These calculated values have been blurred a little, so none is exact

{"compound": "monoclinic HfO2", "system": "Sr_Hf-Ti_Hf complex", "method": "approximate HSE06", "remark": "the host may rearrange around Sr_Hf–Ti_Hf(0); the host may rearrange around Sr_Hf(0)", "defect-pair binding energy for Sr_Hf(0) + Ti_Hf(0) → Sr_Hf–Ti_Hf(0) [eV]": 0.78}